# Neural-network predictions for materials that may not exist

amorphous Bi57Zr33Ti10 oxide by ML-r²SCAN (remark: a learned potential made the glass) → static dielectric constant ε0 25.8
a-GaAgTeS (atomic ratio Ga:Ag:Te:S = 14:12:49:25) by ML-r²SCAN (remark: a learned potential made the glass) → static dielectric constant ε0 27.4